Machine-learning estimates, not calculations

{"compound": "monoclinic ZrO2", "space_group": "P21/c", "system": "S on O's site next to interstitial Ni", "method": "ML-estimated HSE06", "binding energy of the complex ((S_O–Ni_i)⁰ from S_O⁰ + Ni_i⁰, positive = bound) [eV]": 0.56}
{"compound": "C", "space_group": "Fd-3m", "system": "Ag on C's site next to O on C's site", "method": "ML-predicted HSE06", "binding energy of the complex ((Ag_C–O_C)⁺¹ from Ag_C⁰ + O_C⁺¹, positive = bound) [eV]": 5.04}
{"compound": "bixbyite In2O3", "space_group": "Ia-3", "system": "Be on In's site next to Si on In's site", "method": "estimated HSE06", "binding energy of the complex (Fermi level at the conduction band minimum, positive = bound) [eV]": 0.64}
{"compound": "GaN", "system": "Ga_i-Nb_Ga complex", "method": "ML-estimated HSE06", "binding energy of the complex (neutral pair from neutral constituents, positive = bound) [eV]": 1.57}
{"compound": "ordered Hf0.5Zr0.5O2", "space_group": "Pc, no. 7", "system": "C_i-La_Hf complex, ordered alloy structure", "method": "surrogate HSE06", "binding energy of the complex ((La_Hf–C_i)⁻³ from La_Hf⁻¹ + C_i⁻², positive = bound) [eV]": 0.18}
{"compound": "monoclinic HfO2", "space_group": "P21/c", "system": "Nb on Hf's site next to Ti on Hf's site", "method": "ML-estimated HSE06", "binding energy of the complex ((Nb_Hf–Ti_Hf)⁻¹ from Nb_Hf⁰ + Ti_Hf⁻¹, positive = bound) [eV]": 0.09}
{"compound": "4H-SiC", "system": "Sc_Si-Li_Si complex", "method": "ML-estimated HSE06", "binding energy of the complex ((Li_Si–Sc_Si)⁺¹ from Li_Si⁺¹ + Sc_Si⁰, positive = bound) [eV]": 0.48}
{"compound": "InGaZnO4", "space_group": "P2/m", "system": "Ag on In's site next to Ge on Zn's site, an ordered alloy", "method": "ML-estimated HSE06", "binding energy of the complex ((Ag_In–Ge_Zn)⁺² from Ag_In⁰ + Ge_Zn⁺², positive = bound) [eV]": 0.17}
{"compound": "Si", "system": "Cu_i-Sb_Si complex", "method": "ML-estimated HSE06", "binding energy of the complex ((Sb_Si–Cu_i)⁺¹ from Sb_Si⁺¹ + Cu_i⁰, positive = bound) [eV]": 0}
{"compound": "alpha-Al2O3", "space_group": "R-3c", "system": "B on Al's site next to Ge on Al's site", "method": "ML-HSE06", "binding energy of the complex ((B_Al–Ge_Al)⁻¹ from B_Al⁰ + Ge_Al⁻¹, positive = bound) [eV]": 0.68}
{"compound": "Cu2O", "space_group": "Pn-3m", "system": "vacancy of O next to interstitial Fe", "method": "estimated HSE06", "binding energy of the complex ((Va_O–Fe_i)⁰ from Va_O⁰ + Fe_i⁰, positive = bound) [eV]": 0.42}
{"compound": "zincblende BN", "system": "Si_B-C_B complex", "method": "ML-HSE06", "binding energy of the complex ((C_B–Si_B)⁺² from C_B⁺¹ + Si_B⁺¹, positive = bound) [eV]": -0.78}
{"compound": "β-Si3N4", "space_group": "P6_3/m, no. 176", "system": "Va_N-Lu_Si complex", "method": "surrogate HSE06", "binding energy of the complex ((Lu_Si–Va_N)⁻³ from Lu_Si⁻¹ + Va_N⁻², positive = bound) [eV]": 0.6}
{"compound": "monoclinic Ga2O3", "system": "Va_Ga-C_Ga complex", "method": "ML-estimated HSE06", "binding energy of the complex ((C_Ga–Va_Ga)⁺² from C_Ga⁺¹ + Va_Ga⁺¹, positive = bound) [eV]": 0.7}
{"compound": "2H-WS2", "space_group": "P6_3/mmc, no. 194", "system": "Co_i-Va_S complex", "method": "estimated HSE06", "binding energy of the complex ((Va_S–Co_i)⁺¹ from Va_S⁰ + Co_i⁺¹, positive = bound) [eV]": 0.58}
{"compound": "hexagonal La2O3", "system": "Si_La-P_La complex", "method": "surrogate HSE06", "binding energy of the complex (Fermi level in the middle of the gap, positive = bound) [eV]": 0.55}